Machine-learning estimates, not calculations

- tetragonal W$_{5}$Si$_{3}$(110)/hexagonal Sr(10-11) junction: ML-estimated r2SCAN+rVV10 work of separation 2.18 J/m2
- Pmmn Ag3Sn(001) on P4/mmm CoPt(001): ML-estimated r2SCAN+rVV10 work of separation 2.86 J/m2
- hexagonal Ho(0001)/rhombohedral Ga$_{2}$O$_{3}$(0001) junction: ML-estimated r2SCAN+rVV10 (remark: this method failed a lab check: work of separation) work of separation 3.02 J/m2
- I4/mmm In(110) on C2/m BiS2(10-1): ML-estimated r2SCAN+rVV10 (remark: this method failed a lab check: work of separation) work of separation 0.81 J/m2